Estimated by a model fitted to DFT

alpha-Al2O3 [R-3c], Ga on Al's site next to Re on Al's site | ML-predicted HSE06 hybrid DFT (remark: shallow levels aren't counted) | (+3/+2) level relative to the valence band maximum 1.21 eV
monoclinic HfO2 [#14], lithium dopant on a hafnium site complexed with interstitial lithium | surrogate HSE06 hybrid DFT (remark: shallow levels aren't counted) | (+1/0) level relative to the valence band maximum 0.76 eV